Properties predicted by machine learning for possibly hypothetical materials.

Calculations on tetragonal Bi2OS2 (001)/rhombohedral RbSmSe2 (10-11) with ML-r2SCAN+rVV10 with HSE06 band edges (remark: 4f levels left out) yield a valence band offset ΔEv (positive if lower in RbSmSe2) of 0.1 eV.